Properties predicted by machine learning for known or invented materials (not simulated directly):

[ML-r²SCAN+rVV10] Cu3Se2O6Br2 homobilayer (remark: this method failed a lab check): reversible work of separation per unit interface area = 0.257 J/m2
[ML-r²SCAN+rVV10] bilayer CrPS4 (remark: this method failed a lab check): reversible work of separation per unit interface area = 0.254 J/m2
[ML-r²SCAN+rVV10] V2FeSe4 homobilayer (remark: this method failed a lab check): reversible work of separation per unit interface area = 0.360 J/m2
[ML-r²SCAN+rVV10] bilayer ZnC4H2O4(H2O)2 (remark: this method failed a lab check): reversible work of separation per unit interface area = 0.621 J/m2
[ML-r²SCAN+rVV10] ScPSe3 homobilayer (remark: this method failed a lab check): reversible work of separation per unit interface area = 0.258 J/m2
[ML-r²SCAN+rVV10] InGaSe3 homobilayer (remark: this method failed a lab check): reversible work of separation per unit interface area = 0.255 J/m2
[ML-r²SCAN+rVV10] PdTeSe4 homobilayer (remark: this method failed a lab check): reversible work of separation per unit interface area = 0.374 J/m2
[ML-r²SCAN+rVV10] FeCl2 homobilayer (remark: this method failed a lab check): reversible work of separation per unit interface area = 0.207 J/m2
[ML-r²SCAN+rVV10] HfZrSe4 homobilayer (remark: this method failed a lab check): reversible work of separation per unit interface area = 0.285 J/m2
[ML-r²SCAN+rVV10] Sb2SeS2 homobilayer (remark: this method failed a lab check): reversible work of separation per unit interface area = 0.287 J/m2
[ML-r²SCAN+rVV10] InOBr homobilayer (remark: this method failed a lab check): reversible work of separation per unit interface area = 0.214 J/m2
[ML-r²SCAN+rVV10] SnBi2Te4 homobilayer (remark: this method failed a lab check): reversible work of separation per unit interface area = 0.310 J/m2
[ML-r²SCAN+rVV10] Sn(OH)2 homobilayer (remark: this method failed a lab check): reversible work of separation per unit interface area = 0.504 J/m2
[ML-r²SCAN+rVV10] LaS3 homobilayer (remark: this method failed a lab check): reversible work of separation per unit interface area = 0.303 J/m2
[ML-r²SCAN+rVV10] AgCTeO3F3 homobilayer (remark: this method failed a lab check): reversible work of separation per unit interface area = 0.280 J/m2
[ML-r²SCAN+rVV10] MnNbSe4 homobilayer (remark: this method failed a lab check): reversible work of separation per unit interface area = 0.354 J/m2
[ML-r²SCAN+rVV10] LuTlTe3 homobilayer (remark: this method failed a lab check): reversible work of separation per unit interface area = 0.303 J/m2
[ML-r²SCAN+rVV10] WCu2Te4 homobilayer (remark: this method failed a lab check): reversible work of separation per unit interface area = 0.338 J/m2
[ML-r²SCAN+rVV10] ScOBr homobilayer (remark: this method failed a lab check): reversible work of separation per unit interface area = 0.213 J/m2
[ML-r²SCAN+rVV10] TaNi2Te3 homobilayer (remark: this method failed a lab check): reversible work of separation per unit interface area = 0.354 J/m2
[ML-r²SCAN+rVV10] Nb2S6Co homobilayer (remark: this method failed a lab check): reversible work of separation per unit interface area = 0.357 J/m2
[ML-r²SCAN+rVV10] GaGeSe homobilayer (remark: this method failed a lab check): reversible work of separation per unit interface area = 0.251 J/m2
[ML-r²SCAN+rVV10] bilayer YLaTe6 (remark: this method failed a lab check): reversible work of separation per unit interface area = 0.377 J/m2
[ML-r²SCAN+rVV10] CuAlP2Se6 homobilayer (remark: this method failed a lab check): reversible work of separation per unit interface area = 0.270 J/m2
[ML-r²SCAN+rVV10] NiAs2Te4 homobilayer (remark: this method failed a lab check): reversible work of separation per unit interface area = 0.382 J/m2
[ML-r²SCAN+rVV10] bilayer CuB6N6H4O2 (remark: this method failed a lab check): reversible work of separation per unit interface area = 0.396 J/m2
[ML-r²SCAN+rVV10] InTe homobilayer (remark: this method failed a lab check): reversible work of separation per unit interface area = 0.229 J/m2
[ML-r²SCAN+rVV10] WO3 homobilayer (remark: this method failed a lab check): reversible work of separation per unit interface area = 0.423 J/m2
[ML-r²SCAN+rVV10] HfPHO3 homobilayer (remark: this method failed a lab check): reversible work of separation per unit interface area = 0.382 J/m2
[ML-r²SCAN+rVV10] NiI2 homobilayer (remark: this method failed a lab check): reversible work of separation per unit interface area = 0.228 J/m2
[ML-r²SCAN+rVV10] bilayer CdCl2 (group 164) (remark: this method failed a lab check): reversible work of separation per unit interface area = 0.181 J/m2
[ML-r²SCAN+rVV10] CoBr3 homobilayer (remark: this method failed a lab check): reversible work of separation per unit interface area = 0.224 J/m2